Properties predicted by machine learning for materials that may not exist:

We ran ML-r2SCAN on Co63P22Fe15 metallic glass (remark: a learned potential made the glass) and found that its density is 7.86 g/cm³. We ran ML-r²SCAN+rVV10 on amorphous 62.1ZnO–24.2Al2O3–13.7WO3 (mol%) (remark: a learned potential made the glass) and found that its density is 4.92 g/cm³.